Surrogate-model predictions

Cmcm NiB(111) on I4/mmm VNi3(112) | ML-estimated r2SCAN+rVV10 | interface separation energy 4.52 J/m^2
Pmmn Cu3Sn(001) on P6/mmm TaB2(0001) | ML-estimated r2SCAN+rVV10 | interface separation energy 3.36 J/m^2
hexagonal Cd(10-11)/tetragonal SrNb₄O₆(001) stack | ML-estimated r2SCAN+rVV10 | interface separation energy 0.93 J/m^2
hexagonal YSi₂(10-11)/ε-Ni₃N(0001) stack | ML-estimated r2SCAN+rVV10 | interface separation energy 3.54 J/m^2
tetragonal Ga₂AsP(112) [zincblende (110)]/orthorhombic perovskite YScO₃(001) stack | ML-estimated r2SCAN+rVV10 | interface separation energy 1.57 J/m^2
Cmcm InI(111) on Cmcm TlI(111) | ML-estimated r2SCAN+rVV10 | interface separation energy 0.37 J/m^2
P21/c MoO2(10-1) on Pnma LaGaO3(110) | ML-estimated r2SCAN+rVV10 (remark: this method failed a lab check: work of separation) | interface separation energy 1.18 J/m^2
CuAu-type NbIr(100)/cubic SrTe(100) stack | ML-estimated r2SCAN+rVV10 (remark: this method failed a lab check: work of separation) | interface separation energy 1.68 J/m^2